Formula & Space group & Theory & Result \\
\hline
monoclinic NbRh$_{3}$Si$_{2}$ & C2/m, monoclinic & ML-DFT-r2SCAN & shear modulus 96 GPa \\
triclinic Hf$_{2}$MgCdO$_{6}$ & P$\bar{1}$, triclinic & ML-r2SCAN+U & bulk modulus 148 GPa \\